Estimated by a model fitted to DFT

Within estimated DFT-HSE06, the aluminum-oxygen pair (Al_Hf–Oᵢ) in o-HfO₂ [Pca2₁] (remark: shallow levels aren't counted) is found to have a transition level below conduction band (-1/-3) of 3.49 eV.